Machine-learning estimates, not calculations

Calculations on Cr3C(010) (Pnma)/Ti2N(111) (P42/mnm) with ML-r2SCAN+rVV10 yield an ideal work of separation (W_sep) of 4.94 J m-2.